Surrogate-model predictions

[ML-estimated r2SCAN+rVV10] LaRhO3(001) [Pnma] with a Cu3TaSe4(110) [P-43m] overlayer: work of separation per unit area = 1.39 J/m²
[ML-estimated r2SCAN+rVV10] Co2FeAl(111) [Fm-3m] with an Al(100) [Fm-3m] overlayer: work of separation per unit area = 4.21 J/m²
[ML-estimated r2SCAN+rVV10] Be(0001) on TiSi2(111) (C54 structure) (remark: this method has passed no lab check, and failed one on pairs that react): interface separation energy = 1.94 J/m²
[ML-estimated r2SCAN+rVV10] Ni2Ge(100) [Pnma] with a NbB(010) [Cmcm] overlayer: work of separation per unit area = 4.13 J/m²
[ML-estimated r2SCAN+rVV10] CsPbBr3(010) [Pnma] with a Ru(10-10) [P6_3/mmc] overlayer (remark: this method failed a lab check: work of separation): work of separation per unit area = 1.38 J/m²
[ML-estimated r2SCAN+rVV10] SrPo(100) [Fm-3m] with a Cu(111) [Fm-3m] overlayer (remark: this method failed a lab check: work of separation): work of separation per unit area = 1.08 J/m²
[ML-estimated r2SCAN+rVV10] Cr2AlC(0001) [P6_3/mmc] with a Zr2InN(0001) [P6_3/mmc] overlayer: work of separation per unit area = 4.85 J/m²
[ML-estimated r2SCAN+rVV10] CrSi2(10-10) [P6_222] with a TmNiSb(110) [F-43m] overlayer: work of separation per unit area = 3.11 J/m²